Nb1 Ta24 W7 (space group Fmmm) was studied in ML-DFT (r2SCAN), where its volume-normalized absorption cross section of a small nanosphere in water (400–700 nm) equals 15 μm²/μm³.
Mg1 Ni2 Y2 (space group P4/mbm) was studied in ML-DFT (r2SCAN), where its volume-normalized absorption cross section of a small nanosphere in water (400–700 nm) equals 18 μm²/μm³.